This document contains no calculations or measurements, only machine-learned estimates of what each named method would give. Some random noise has been added.

Note that the ML-predicted r2SCAN segregation energy (final minus initial energy as the dopant leaves the semiconductor interior for the best interface site) for interstitial B at the junction of PdIn and Ge(001) (remark: an idealized interface) is -2.0 eV.
With ML-predicted r2SCAN, the segregation energy per dopant atom for substitutional Mg at the Si(111) face beneath a layer of Sn (white tin) (remark: an idealized interface) is about -1.93 eV.
The ML-predicted r2SCAN result for the dopant segregation energy (positive if the dopant prefers the semiconductor interior to every interface site) of an extra Sc atom between lattice sites sitting between the Mo film and the Si(001) surface (remark: an idealized interface) is -2.3 eV.
In this work, the dopant segregation energy (best interface site relative to the semiconductor interior, negative if the interface is preferred) for one W atom in an interstitial position placed at the Pt3Sn-on-Ge(110) interface (remark: an idealized interface) at the ML-predicted r2SCAN level is -3.5 eV.
The predicted segregation energy for YRh on Si(001) with Zn at a site normally held by Si at the interface (remark: an idealized interface), using ML-predicted r2SCAN, is -1.55 eV.
We consider a single Au interstitial at the plane of contact between Lu and Si(001) (remark: an idealized interface), for which the ML-predicted r2SCAN minimum segregation energy (interface minus semiconductor interior, at the most favourable site) is about -3.4 eV.
In ML-predicted r2SCAN, the interfacial segregation energy (energy at the preferred interface site, taking the semiconductor interior as zero) associated with the Se-on-Si substitution at the junction of amorphous TaYO4 and Si(001) (remark: an idealized interface; a learned potential made the glass) is about -0.6 eV.
Applied to the Sb-on-Si substitution at the interface that Si(110) forms with PdSi (MnP type) (remark: an idealized interface), ML-predicted r2SCAN gives the interface segregation energy (lowest-energy interface site minus semiconductor bulk site) as -1.05 eV.
As for LaSe on Si(111) with an interstitial Hf atom at the interface (remark: an idealized interface), the segregation energy per dopant atom with ML-predicted r2SCAN comes out at -1.5 eV.
